| Crystal | Space group | Case | Theory | Remark | Result |
|---|---|---|---|---|---|
| Sc10Te2Se3S10 | P-1 | - | ML-DFT (r2SCAN) | - | ε(0) 20.3 |
| triclinic Mg3Be6Al3Ga11N20 | P-1 | Li_Be | ML-DD-RSH-CAM | further charges may be stable | charge-state transition level (−1/0) referenced to the VBM 0.97 eV |